| Formula | Symmetry | Method | Result |
|---|---|---|---|
| C3H8ClNO2 | P21/c | ML-HSE06 | estimated bandgap 6.6 eV |
| Pd3Bi4 | C2/m | ML-r2SCAN | bulk modulus K 84 GPa |